Surrogate-model predictions

compound, symmetry, case, theory, remark, result
hexagonal BN, -, C at a site normally held by B and substitutional Zr on the B site side by side, estimated HSE06, shallow levels aren't counted, distance of the +1/0 level below the conduction band 2.13 eV
rock-salt MgO, -, nearest-neighbor pair of a Sr_Mg substitution and S at an O site, surrogate HSE06, -, "binding energy, neutral complex from neutral partners 0.03 eV"
InGaZnO4, P2/m, "first-neighbour pair formed by one Ca atom in place of a host Ga atom and Fe at a site normally held by Ga, an ordered alloy", ML-HSE06, -, binding energy (positive if they attract) (Fermi level at the valence band's top) 0.36 eV
α-Al2O3, -, Na-on-Al substitution and I at a site normally held by O on neighbouring sites, ML-HSE06, -, binding energy for E_F pinned at the valence band's top 3.12 eV
monoclinic HfO2, -, complex of Re substituting for Hf and a Cr_i interstitial, ML-HSE06, shallow levels aren't counted, (+6/+5) level measured from the valence band maximum 1.23 eV
zinc-blende GaAs, F-43m, indium in place of one gallium atom next to silicon at an arsenic site, ML-predicted HSE06, -, charge-conserving binding energy for In_Ga(0) + Si_As(-1) → In_Ga–Si_As(-1) -0.04 eV
WS2, P63/mmc, "Mo on interstitial sites with charge +4, bulk 2H", estimated r2SCAN, -, diffusion barrier 1.46 eV
SiC, P63mc, "vacancy-mediated Mn diffusion, 4H, on Si's site, paired with a vacancy of Si, charge +3", ML-estimated HSE06, -, kinetic barrier to long-range diffusion 5.58 eV
cubic Y2O3, Ia-3, Si on Y's site next to interstitial Be, ML-estimated HSE06, -, binding energy (positive if they attract) (Si_Y(-2) + Be_i(0) → Si_Y–Be_i(-2)) 1.77 eV
wurtzite GaN, -, Ta at a site normally held by Ga and Sc occupying one Ga site side by side, ML-estimated HSE06, shallow levels aren't counted, CBM-referenced depth of ε(+1/0) 0.23 eV
"hafnon, HfSiO4", -, Al_Hf-B_Hf pair, ML-HSE06, shallow levels aren't counted, transition level above valence band (-3/-4) 6.86 eV
wurtzite AlN, P63mc, Se on N's site next to Y on Al's site, ML-estimated HSE06, -, binding energy in the neutral charge state 0.27 eV
monoclinic ZrO2, P21/c, complex of Sr in place of one Zr atom and a missing Zr atom, ML-HSE06, shallow levels aren't counted, transition level above valence band (-2/-4) 2.2 eV
C-type Sc2O3, -, silver in place of one scandium atom next to copper substituting for scandium, ML-HSE06, -, "complex binding energy, Ag_Sc(-1) + Cu_Sc(0) → Ag_Sc–Cu_Sc(-1) 0.95 eV"
3C-GaP, -, Cl replacing a P atom paired with N replacing a P atom, ML-estimated HSE06, -, defect-pair binding energy for Cl_P(+2) + N_P(0) → Cl_P–N_P(+2) 0.14 eV
silicon, -, N on Si's site next to Pd on Si's site, ML-predicted HSE06, -, "complex binding energy, N_Si(0) + Pd_Si(0) → N_Si–Pd_Si(0) 1.55 eV"
Ge, Fd-3m, "Cl on Ge moving with a neighbouring V_Ge with charge -1, diamond-cubic", ML-estimated r2SCAN, -, hopping barrier for long-range diffusion 1.55 eV
HfZrO4, Pc, "Ag_Zr-V_O pair, an ordered alloy", surrogate HSE06, -, binding energy associated with Ag_Zr(-3) + v_O(-1) → Ag_Zr–v_O(-4) 0.68 eV
zinc-blende SiGe, F-43m, "first-neighbour pair formed by Fe occupying one Si site and one Fe atom in an interstitial position, an ordered alloy", estimated HSE06, shallow levels aren't counted, ε(+1/0) above the valence band maximum 0.54 eV
rutile GeO2, -, Sc on the Ge sublattice and the N_i defect on neighbouring sites, ML-estimated HSE06, -, complex binding energy for total charge 0 0.96 eV
β-Ga2O3, C2/m, nearest-neighbor pair of selenium at an oxygen site and magnesium substituting for gallium, surrogate HSE06, shallow levels aren't counted, transition level above valence band (+3/+1) 1.23 eV
TiO2, -, "Fe atom at an interstitial site, q = +3, rutile", estimated r2SCAN, -, energy barrier for diffusion (excluding formation) 1.07 eV
zinc-blende CdTe, -, Li atom at an interstitial site beside I on the Te site, surrogate HSE06, -, pair binding energy (I_Te(+1) + Li_i(+1) → I_Te–Li_i(+2)) -0.3 eV
bulk 2H-WSe2, -, complex of a single F atom replacing Se and Sr at a site normally held by W at nearest-neighbour separation, ML-HSE06, -, neutral binding energy 2.53 eV